# Output of a DFT surrogate for real and hypothetical materials (not first-principles results)

- HfO$_{2}$ (001) (P4$_{2}$/nmc)/CaMg$_{2}$Sb$_{2}$ (0001) (P$\bar{3}$m1): ML-r²SCAN+rVV10 interfacial dipole shift 0.14 eV
- Na$_{2}$O (111) (Fm$\bar{3}$m)/KF (100) (Fm$\bar{3}$m): ML-r²SCAN+rVV10 interfacial dipole shift 0.28 eV
- TiS$_{2}$ (0001) (P$\bar{3}$m1)/Cu$_{2}$O (111) (Pn$\bar{3}$m): ML-r²SCAN+rVV10 interfacial dipole shift 1.03 eV
- Ba$_{2}$MgWO$_{6}$ (111) (Fm$\bar{3}$m)/Sr$_{4}$P$_{2}$O (101) (I4/mmm): ML-r²SCAN+rVV10 interfacial dipole shift -0.67 eV
- NaCl (100) (Fm$\bar{3}$m)/SnO$_{2}$ (110) (P4$_{2}$/mnm): ML-r²SCAN+rVV10 interfacial dipole shift -1.48 eV
- Fm-3m NaH(100) on P63/mmc MoTe2(0001): ML-r²SCAN+rVV10 interfacial dipole shift -0.32 eV
- Sm$_{2}$O$_{2}$Te (103) (I4/mmm)/Al$_{2}$O$_{3}$ (0001) (R$\bar{3}$c): ML-r²SCAN+rVV10 interfacial dipole shift 0.02 eV
- Y$_{2}$SiO$_{5}$ (20$\bar{1}$) (C2/c)/CuGaS$_{2}$ (101) (I$\bar{4}$2d): ML-r²SCAN+rVV10 interfacial dipole shift -1.35 eV
- RbLuS$_{2}$ (0001) (R$\bar{3}$m)/CuAlTe$_{2}$ (110) (I$\bar{4}$2d): ML-r²SCAN+rVV10 interfacial dipole shift -2.35 eV
- P-6m2 NbN(10-10) on Pnma GeS(001), fit 3: ML-r²SCAN+rVV10 interfacial dipole shift 0.63 eV
- F-43m ZnS(110) on R-3m Ca2PI(0001): ML-r²SCAN+rVV10 interfacial dipole shift 0.29 eV
- TiS$_{3}$ (10$\bar{1}$) (P2$_{1}$/m)/WS$_{2}$ (0001) (P6$_{3}$/mmc), lattice match 2: ML-r²SCAN+rVV10 interfacial dipole shift 0.09 eV